Approximate values from a learned model for possibly hypothetical materials

Compound  Symmetry  Case  Method  Remark  Result
ScLa3Se6  Cmc2_1, #36  La and Sc on each other's sites, charge: 0  ML-r2SCAN+rVV10  -  formation energy of a pair of neighbouring anti-site defects 1.3 eV
C12H20BPSi  P2_1, #4  -  ML-DFT-HSE06  -  predicted bandgap 5.2 eV
Ag2PbGeSe3S  P1, #1  -  ML-r2SCAN+rVV10  -  modulus of rigidity 13 GPa
ZrH2 (101) [I4/mmm] with a HfTe2 (0001) [P-3m1] overlayer  -  -  ML-r2SCAN+rVV10  this method failed a lab check  separation work 0.8 J/m²
amorphous SiO2/HfO2 with an oxide layer of 75% P and 25% Ga  -  -  ML-DFT-r2SCAN  a learned potential made the glass; this method failed a lab check; the HfO2 is largely crystalline  Vth change -0.30 V
melt-quenched amorphous La-O-N (N/(N+O) = 0.28)  -  -  ML-r2SCAN+rVV10  a learned potential made the glass  density 6.1 g/cm^3
Ag  -  dilute Se solute  ML-DFT-r2SCAN  -  enthalpy of dissolution of the solute from its elemental form 0.1 eV
Y18Si5Se11S2(001) surface  Cmmm, #65  -  ML-DFT-r2SCAN  -  work function 2.9 eV
In5MoZr6  Cm, #8  -  ML-DFT-r2SCAN  -  ΔHf -0.3 eV/atom
TiAl3 (101) [I4/mmm] on a BaTe3 (100) [P-42_1m] substrate  -  -  ML-r2SCAN+rVV10 with HSE06 band edges  this method failed a lab check  n-SBH 0.8 eV
amorphous Al50Ge43Zr7 oxide  -  -  ML-r2SCAN+rVV10  a learned potential made the glass  ΔEf -2.5 eV/atom
a-Mg0.97Zr0.03Ox  -  -  ML-r2SCAN with HSE06's shift  a learned potential made the glass; this method failed a lab check  predicted E_Tauc 4.3 eV